formula & space group & theory & slope of ln(magnetic moment) vs. ln(volume) \\
\hline
Na₆CaVF₁₂ & Cmmm & ML-r²SCAN & 0.05 \\